At the ML-r2SCAN level, Gd$_4$Sb$_3$Se (Cmmm) shows a bulk modulus of 65 GPa.
According to ML-r2SCAN, the C$_4$Fe$_3$RuTh$_4$(21$\bar{1}$) surface (P2) has a surface energy of 1.56 J/m².
According to ML-r²SCAN+U, B$_2$Cu$_2$I$_2$O$_3$ (C2) has a predicted band gap of 2.41 eV.
According to ML-r²SCAN+rVV10 with HSE06 band edges, MoTe$_2$(0001) [P6$_3$/mmc] with a VNi$_3$(101) [I4/mmm] overlayer (remark: this method failed a lab check) has an electron barrier of 0.41 eV.
According to ML-r²SCAN+rVV10, a dilute Si dopant in C (carbon) (P6$_3$/mmc) has a heat of solution from its element of 4.62 eV.
At the ML model of a learned potential level, amorphous As45Sb27S28 shows a density of 4.54 g/cm³.
At the ML-r2SCAN level, NbTe$_2$ in contact with GaAs(001) shows an interface energy of 0.79 J/m².
According to ML-r²SCAN+rVV10 with HSE06 band edges, the point defect N$_{\mathrm{Te}}$ in Nb$_2$SiTe$_4$ (P2$_1$/c) (remark: further charges may be stable) has a transition level above valence band (0/-1) of 0.14 eV.
At the ML-r2SCAN level, RuSbScTi (F$\bar{4}$3m) shows an electronic permittivity of 26.6.
According to ML-r²SCAN+rVV10, ordered Mg$_{0.2}$Cd$_{0.8}$S (R3m) (at 300 K) has an isotopically pure lattice thermal conductivity of 8.1 W/(m K).
According to ML-r²SCAN+rVV10 with HSE06 band edges, the Nd$_2$O$_2$S(01$\bar{1}$1) [P$\bar{3}$m1]/Gd$_2$O$_3$(110) [Ia$\bar{3}$] heterojunction (remark: 4f levels left out) has a valence offset (film less substrate) of 1.14 eV.
At the ML-r2SCAN level, the point defect V$_{\mathrm{Mg}}^{0}$ in Mg$_2$Ni$_3$Sn (R$\bar{3}$m) (Mg-rich) shows a formation energy of 2.00 eV.
According to ML-r²SCAN+rVV10, an In(101)/V-terminated cubic perovskite-structured SrVO$_3$(001) stack (remark: this method failed a lab check) has a work of separation of 0.81 J/m².
According to ML-HSE06, Be$_7$C$_4$Sb$_{14}$Si$_{11}$ (Pmc2$_1$) has a predicted band gap of 0.46 eV.
At the ML-HSE06 level, CoCuO$_6$Se (Pc) shows a predicted band gap of 1.76 eV.
At the ML-r2SCAN level, NbO$_7$PTi (Pc) shows a bulk modulus of 127 GPa.